Properties predicted by machine learning for known or invented materials

ML-r²SCAN with HSE06's shift run on Ge16Si43Se24S17 glass (remark: a learned potential made the glass; this method failed a lab check) finished: estimated Tauc band gap = 1.44 eV
ML-HSE06 hybrid DFT run on NiO8Ti3 (Cmmm) finished: optical permittivity ε_opt = 7.46
ML-r²SCAN+U run on NpO4Ta (P2/c) finished: shear elastic modulus = 65 GPa
ML-r²SCAN+rVV10 run on full-Heusler Na2SbTl finished: estimated bandgap = 0.48 eV
ML-r²SCAN with HSE06 band edges run on CuBS2 (I-42d), Mg on Cu's site, in the growth that favours it most (remark: further charges may be stable) finished: formation energy with the Fermi level at midgap = 1.75 eV
ML-r²SCAN+rVV10 with HSE06 band edges run on CdSeTe4Zn4 (Imm2), Al replacing Zn (Al_Zn), growth conditions giving the lowest defect formation energy (remark: further charges may be stable) finished: formation energy with the Fermi level at midgap = 0.21 eV
ML-r2SCAN meta-GGA run on Al4FeIr2 (R-3m), neutral Fe vacancy (V_Fe), under iron-rich conditions finished: formation enthalpy = 0.37 eV
ML-r²SCAN and r²SCAN+rVV10 run on NH4CdBr3 (Pnnm) finished: static k value = 8.2
ML-r2SCAN meta-GGA run on LaYMgO4 (Pbcm) finished: static k value = 24.7
ML-HSE06 hybrid DFT run on ordered ZnSe0.75S0.25 (P63mc) finished: estimated bandgap = 2.64 eV
ML-r2SCAN meta-GGA run on H15O14 (C2/m) finished: ΔEf = -0.71 eV atom⁻¹
ML-r2SCAN meta-GGA run on half-Heusler BiDyNi (remark: without LO-TO splitting) finished: highest-frequency Γ mode without LO–TO splitting = 161 cm^-1
ML-r²SCAN+rVV10 with HSE06 band edges run on P21/m TaSe3(10-1) on P63mc CdBr2(0001) (remark: this method failed a lab check) finished: Ec − EF at the interface = 1.09 eV
ML-r2SCAN meta-GGA run on Cd2GaGe2InN6 (I-42d) finished: ΔEf = -0.19 eV atom⁻¹
ML-r²SCAN+rVV10 with HSE06 band edges run on monolayer GaTe/Sb(01-12) interface (remark: this method failed a lab check) finished: Ec − EF at the interface = 0.65 eV
ML-DD-RSH-CAM run on AsLuS3 (Pnma), As antisite on the S site (As_S) (remark: further charges may be stable) finished: (0/−1) CTL above the VBM = 1.24 eV